Machine-learning estimates for materials that may not exist:

compound  symmetry  system  functional  surface formation energy [J/m2]
ScZrPSe  R3m  (11-20) surface  ML-PBEsol  1.4